Estimates, from a fitted model

ML-estimated point of fusion [K]
AlGe₂ is 765
CsSn₂H₅ is 430
Cs₂SeI₆ is 714
ErSi12Fe4 is 1534
K3SmBr6 is 938
Rb₃Cd₄I₁₁ is 649
TbCuB4 is 2090
Na2Ge2O5 is 1196